Surrogate-model predictions

Compound	Space group	System	Method	Result
Al2O3	-	+3 state of mobile interstitial Sb, corundum	ML-predicted r2SCAN	migration barrier 2.93 eV
rock-salt TiC	-	substitutional Cu on the C sublattice diffusing with a C vacancy	surrogate r2SCAN	diffusion barrier 4.56 eV
BN	-	Sr_B bound to a nearest-neighbour B vacancy with charge -4, zinc-blende	ML-estimated r2SCAN	hopping barrier for long-range diffusion 3.74 eV
GaAs	F-43m	C interstitial, q = -2, zinc-blende	ML-predicted r2SCAN	migration barrier 1.02 eV
β-Si3N4	-	diffusing Ti interstitials, q = 0	ML-r2SCAN	activation energy for migration 0.62 eV
Si2N2O	Cmc21	ruthenium migration by the interstitial mechanism, orthorhombic, charge 0	surrogate r2SCAN	rate-limiting migration barrier 0.79 eV
rock-salt MgO	-	Cl on interstitial sites with charge +1	ML-predicted HSE06	migration enthalpy 1.53 eV
zinc-blende GaP	-	0 state of C(P) diffusing via V(P)	estimated r2SCAN	rate-limiting migration barrier 2.62 eV